Estimates, from a fitted model

Table. ML-estimated energy gap [electron volts].
MgAg2GeS4: 2.73
FeNdBaO$_{4}$: 2.27
Cs$_{2}$Sb$_{8}$S$_{13}$: 1.85
Ho$_{0.38}$Sm$_{0.62}$PO$_{4}$: 7.69
CuNb$_{2}$S$_{6}$: 0.90
Zn$_{0.7}$Cd$_{0.3}$MgS$_{2}$: 3.80
CeAl$_{3}$Se$_{6}$: 2.24
Lu2Ir2S7: 1.36